Surrogate-model predictions

TaC(100) (Fm-3m)/Na2S(111) (Fm-3m) interface; ML-estimated r2SCAN+rVV10 (remark: this method failed a lab check: work of separation); ideal work of separation (W_sep): 0.43 J m-2